crystal  symmetry  case  functional  remark  result
Co1 Dy1 Zn1 (011) surface  Imma, orthorhombic  -  an ML model of the study of adsorption in HSE06+D4 (starting from r²SCAN's structures)  -  chlorine adsorption energy E$_{ads}$ at the HSE06-D4 level -2.83 eV
Ag (111)/LaPO$_4$ (010)  -  -  ML-r²SCAN+rVV10  this method failed a lab check  ideal work of separation (W$_{sep}$) 0.49 J m-2
amorphous S59Sc41 oxynitride with 9% N  -  -  ML-r²SCAN  a learned potential made the glass  form. energy -2.60 eV atom⁻¹
Hf  P6$_3$/mmc, hexagonal  isolated Bi impurity  ML-r²SCAN  -  enthalpy of solution from the pure element -0.21 eV
Co3(PO4)2·8H2O  C2/m  -  ML-r²SCAN+U  -  m$_e$* 29 m0
Bi2Se2S  R3m  Al on Bi's site  ML-r²SCAN+rVV10 with HSE06 band edges  further charges may be stable  E(-1/0) - E$_{VBM}$ 1.40 eV
amorphous C75Ba16H9 at 2.261 g/cm³  -  -  ML-r²SCAN+rVV10  a learned potential made the glass  energy of formation from the elements -0.06 eV atom⁻¹
CaZnSiO4  Pnma  (100) surface  ML-r²SCAN  -  IP 4.60 eV